ML estimates.

an ML model of a dielectric-dependent hybrid with spin–orbit coupling gives the PbHfO3–LaSc0.75Al0.25O3 heterointerface, pseudomorphic on SrHfO3(001) (remark: this method failed a lab check) a hole barrier from the first layer into the second of 0.78 eV.
ML-r2SCAN gives Zr-Al-Ta glass (24 at.% Al and 20 at.% Ta, balance Zr) (remark: a learned potential made the glass) a density of 7.57 g/cm³.
ML-r2SCAN predicts that MnCu2Ge2 [I4/mmm] has a plasma frequency of 5.09 eV.
ML-r2SCAN gives the (061) surface of Sr3Ga2Bi2 [Cmmm] a work function of 3.30 eV.
ML-HSE06 predicts that Al substituting for Ge in ZnGeN2 [Pna21] (remark: further charges may be stable) has a transition level above valence band (0/-1) of 0.29 eV.
ML-r2SCAN with HSE06 band edges predicts that H in an interstitial position in Ag6Mo10O33 [P-1] (remark: further charges may be stable) has a transition level above valence band (+1/0) of 2.15 eV.
ML-r2SCAN gives LaYPd4Si4 [P4/mmm] a plasma frequency of 5.16 eV.
ML-r2SCAN+rVV10 predicts that amorphous Sn-Te (39 at.% Te, balance Sn) (remark: a learned potential made the glass) has a density of 5.98 g/cm³.